{"compound": "orthorhombic NaSSiN", "space_group": "#57", "method": "ML-DFT-r2SCAN", "remark": "without LO-TO splitting", "highest zone-center phonon frequency [cm⁻¹]": 1046}
{"compound": "hexagonal Sr6PtSb2", "space_group": "#189", "method": "ML-DFT-HSE06", "estimated band gap [eV]": 0.0}
{"compound": "hexagonal CaLaAs2", "space_group": "#194", "system": "pair of Ca_La and La_Ca antisite defects, charge: 0", "method": "ML-DFT-r2SCAN", "energy to exchange two nearby atoms [eV]": 0.4}
{"compound": "a-La0.9Y0.1O1.09N0.27 on a GaN substrate", "method": "ML-r2SCAN with hybrid band edges", "remark": "a learned potential made the glass; this method failed a lab check", "electron barrier [eV]": 0.8}